Neural-network predictions for materials that may not exist

Compound, Theory, Remark, Volumetric mass density [g/cc]
"a-TeO₂–ZnO–WO₃ (52 mol% TeO₂, 33 mol% ZnO, 15 mol% WO₃)", ML-r2SCAN+rVV10, a learned potential made the glass, 5.75